Estimated by a model fitted to DFT

compound, functional, remark, work of separation [J/m²]
LiO(10-12) [P63/mmc] with an InTe(100) [Fm-3m] overlayer, ML-r²SCAN+rVV10, this method failed a lab check: work of separation, 0.89
Zn2PN3(100) [Cmc21] with a BaBr2(001) [Pnma] overlayer, ML-r²SCAN+rVV10, -, 0.54
BaAgSb(0001) [P63/mmc] with a TaO2(100) [P42/mnm] overlayer, ML-r²SCAN+rVV10, this method failed a lab check: work of separation, 0.75
NaBr(110) [Fm-3m] with a SrBi2O4(100) [C2/m] overlayer, ML-r²SCAN+rVV10, -, 0.34
BiO2(100) [C2/c] with an AlN(11-20) [P63mc] overlayer, ML-r²SCAN+rVV10, -, 1.74
AgAlSe2(101) [I-42d] with a HfO2(110) [Fm-3m] overlayer, ML-r²SCAN+rVV10, -, 1.13
P213 CoSi(100) on Pnnm RuAs2(101), ML-r²SCAN+rVV10, this method failed a lab check: work of separation, 2.9
LiI(100) [Fm-3m] with a Nb3Sn(100) [Pm-3n] overlayer, ML-r²SCAN+rVV10, this method failed a lab check: work of separation, 0.67
HfO2(100) [P42/nmc] with a TaSe3(001) [P21/m] overlayer, ML-r²SCAN+rVV10, this method failed a lab check: work of separation, 0.52
TiSi2(010) [Cmcm] with an AlB2(0001) [P6/mmm] overlayer, ML-r²SCAN+rVV10, -, 3.53
CuInTe2(110) [I-42d] with a Re(0001) [P63/mmc] overlayer, ML-r²SCAN+rVV10, this method failed a lab check: work of separation, 2.06
RbHoS2(11-20) [R-3m] with a LaCd(100) [Pm-3m] overlayer, ML-r²SCAN+rVV10, this method failed a lab check: work of separation, 1.23
Ba(110) on WO3(010) (monoclinic tungsten trioxide structure), ML-r²SCAN+rVV10, this method failed a lab check: a work of adhesion's change between two substrates, 2.67
Ti9Se2(010) [Pbam] with an Ag(111) [Fm-3m] overlayer, ML-r²SCAN+rVV10, -, 1.82
Pd2Ge(10-10) [P-62m] with an Y3Ge5(010) [Fdd2] overlayer, ML-r²SCAN+rVV10, -, 2.48
Pd(001) on Mo2C(111) (ζ-Fe2N structure), ML-r²SCAN+rVV10, "this method has passed no lab check, and failed one on pairs that react", 4